Predictions of a model fitted to DFT for known or invented materials (not simulated directly):

Formula; Symmetry; System; Method; Remark; Result
AgBiTeSe; R3m, no. 160; -; ML-HSE06; -; predicted band gap Eg 0.86 eV
ZnNiC2O6; Pnma; -; ML-r2SCAN; -; conduction-band effective mass 8.1 m0
Ta4GaSn2N2; P63/mmc; (0001) surface; ML-r2SCAN; -; surface formation energy 0.32 J/m²
NbMo₂B₄; Immm, no. 71; -; ML-r2SCAN; -; bulk resistivity at room temperature 14.7 μΩ cm
LiCuZnF₆; P3̄1c, no. 163; -; ML-r2SCAN; -; conduction-band effective mass 25.3 m0
K₃Tl₂RhO₆; C2/m, no. 12; -; ML-r2SCAN; -; conduction-band effective mass 0.55 m0
TaNiGe; Pnma, no. 62; V_Ta[0] center, Ta-rich; ML-r2SCAN; -; formation enthalpy 1.65 eV
V₂FeSi₂O₈; Cc, no. 9; -; ML-r2SCAN; -; effective mass (holes) 19.5 m0
BaCaBi₂P₂H₂O₁₁; P2₁/c, no. 14; -; ML-r2SCAN; -; conduction-band effective mass 1.52 m0
GdInI₆ (101); C2, no. 5; -; ML-r²SCAN+rVV10; -; surface formation energy 0.19 J/m²
Ba₀.₅Sr₀.₅Zr₀.₇₅Ti₀.₂₅O₃/PbZr₀.₅Sn₀.₅O₃ heterostructure, strained to KTaO₃ (001); -; -; an ML model of a dielectric-dependent hybrid with spin–orbit coupling; this method failed a lab check; valence band offset ΔEv (positive if lower in PbZr₀.₅Sn₀.₅O₃) -0.88 eV
Dy3MgIn; Cmcm; -; ML-r2SCAN; 4f levels left out; predicted band gap Eg 0.00 eV